Estimates, from a fitted model

ML-estimated ΔH_f [eV/atom]
DyOF | -4.22
LaO2 | -3.27
NaKPd<sub>2</sub>Si<sub>2</sub>S<sub>7</sub> | -0.89
Ca<sub>9</sub>Mg<sub>4</sub> | -0.09
P<sub>2</sub>SeNF<sub>11</sub> | -2.15
Ga<sub>2</sub>Si | 0.00
Ni2AsGa (Fm-3m) | -0.39
SrMg(CO<sub>3</sub>)<sub>2</sub> | -2.43
PBr<sub>4</sub> | -0.44
ReCu<sub>3</sub> | 0.18
ILa4O8P | -3.46
LuO3Au | -2.06
LiTlS<sub>2</sub> | -0.72
BeTl<sub>2</sub>Br<sub>4</sub> | -1.05
Zn<sub>13</sub>Ir<sub>3</sub> | -0.25
Ca<sub>2</sub>Nb<sub>2</sub>S<sub>7</sub> (Fd-3m) | -1.49
Pt<sub>3</sub>FeC<sub>4</sub> | 0.26
NdAgF<sub>4</sub> | -3.25
AuGa3RbZr5 | -0.54
Rb<sub>2</sub>W<sub>3</sub>O<sub>10</sub> | -2.27
Nd2O5Si | -3.66
Cs<sub>2</sub>AgNdCl<sub>6</sub> | -2.18
Sr<sub>12</sub>Ga<sub>14</sub>O<sub>33</sub> | -2.69
K<sub>3</sub>Dy<sub>2</sub>H<sub>9</sub> | -0.47
Y<sub>10</sub>Ge<sub>4</sub>Se<sub>6</sub>O<sub>17</sub> | -2.93
Cs<sub>2</sub>AgErCl<sub>6</sub> | -2.19
Fe<sub>4</sub>Co<sub>2</sub>Br<sub>3</sub>O<sub>7</sub> | -1.37
Sr<sub>3</sub>Mn<sub>2</sub>O<sub>7</sub> | -2.65
AlRhS<sub>3</sub> | -0.91
YSnRe | -0.41
CdInSe<sub>2</sub>Cl | -0.86
RbCaN | -0.48